Compound; Symmetry; Method; Remark; Highest zone-center phonon frequency [cm⁻¹]
RaCu2Te2; Pnma; ML-r2SCAN+rVV10; without LO-TO splitting; 163
Zn3TeO6; P21/c; ML-PBEsol; without LO-TO splitting; 722
Na2Ge2O5; I41; ML-r2SCAN; without LO-TO splitting; 867
Gd3Nb4Bi9O28; Pca2_1; ML-r2SCAN; without LO-TO splitting; 847
Ba2Ga9Pd6Ru4; Pbcn; ML-r2SCAN; without LO-TO splitting; 277
NbAsO5; P-1; ML-r2SCAN; without LO-TO splitting; 960
BaSrZnNiF8; P4/m; ML-r2SCAN; without LO-TO splitting; 502
MnSnF6; Fm-3m; ML-r2SCAN+U; without LO-TO splitting; 619
Mg2GeS4; I-42m; ML-B3LYP; without LO-TO splitting; 395
LiLa4CoO8; Cmmm; ML-r2SCAN+U; without LO-TO splitting; 723
MgAlSbTe; Pmn21; ML-HSEsol; without LO-TO splitting; 339
BaCaMgAsSb; Cmc2_1; ML-r2SCAN+rVV10; without LO-TO splitting; 272